A machine-learned model estimated all of the following values to approximate the stated functional; they are not calculations or measurements. Some random noise has been added.

In this work, the bulk-to-interface segregation energy for the C interstitial at the Si(100) face beneath a layer of amorphous B0.9Hf0.1O1.55 (remark: an idealized interface; a learned potential made the glass) at the estimated DFT (r2SCAN) level is -1.1 eV.
For a layer of AgMg(110) on a substrate of MoB(112) with 13.0 atoms/nm² of H sandwiched between them (remark: not checked against measurements), the estimated DFT (r2SCAN) relaxed separation work is about 1.35 J m⁻².
System: the Cu(111)/MoO3(100) boundary decorated with H at a dose of 5.8e14 cm^-2 (remark: this method failed a lab check: a work of adhesion's change between two substrates); functional: estimated r²SCAN+rVV10; work of separation: about 0.8 J m⁻².
Estimated DFT (r2SCAN) predicts the segregation energy (best interface site versus semiconductor bulk, negative values favour pile-up) for one Cu atom in an interstitial position where NbB meets Si(111) (remark: an idealized interface) to be about -1.65 eV.
At the estimated DFT (r2SCAN) level, the interfacial segregation energy (energy at the preferred interface site, taking the semiconductor interior as zero) for N on the Ge sublattice at the interface of Pt2Ga3 on Ge(100) (remark: an idealized interface) is about -1.82 eV.
The estimated hybrid DFT (HSE06) functional places the Eb (neutral pair from neutral constituents, energy cost of separating the pair) for the iron-calcium pair (Feᵢ–Ca_B) in h-boron nitride (P6₃/mmc, hexagonal) at 6.4 eV.
Density functional theory with estimated DFT (r2SCAN) puts the relaxed work of separation (cost per unit area of detaching the film, with the impurity on the more favourable face) for Pd(001) on SrMoO3(110) with Al at a dose of 1.1e15 cm^-2 trapped beneath the film (remark: not checked against measurements) at 2.2 J m⁻².
This section concerns NiAl(110) bonded to baddeleyite-structured HfO2(111) with C impurities at 1.4e15 cm⁻² in between (remark: this method failed a lab check: a work of adhesion's change between two substrates), whose relaxed film-substrate work of separation in estimated r²SCAN+rVV10 is 0.5 J m⁻².
The estimated hybrid DFT (HSE06) functional places the pairing energy (positive = bound) for neutral defects for an aluminum–selenium defect pair (Al$_{\mathrm{Ge}}$–Se$_{\mathrm{Si}}$) in zinc-blende Si$_{0.5}$Ge$_{0.5}$ (compositionally ordered alloy) at 2.0 eV.
For Ag_Si–Sr_Si in zinc-blende Si0.5Ge0.5 (ordered arrangement of the alloy atoms), the estimated hybrid DFT (HSE06) pair binding energy (neutral defects, energy cost of separating the pair) is 0.89 eV.
